A fitted model's guesses for materials that may not exist

formula; symmetry; theory; electron effective mass m* [mₑ]
ZnNi2O4; No. 88; ML-r2SCAN+U; 1.27